Zr (0001) deposited on Pb-terminated PbTiO3 (100) / ML-r2SCAN+rVV10 (remark: this method failed a lab check) / interfacial work of separation 1.80 J m⁻²
Ag (001) deposited on InTaO4 (−111) / ML-r2SCAN+rVV10 (remark: this method failed a lab check) / interfacial work of separation 0.89 J m⁻²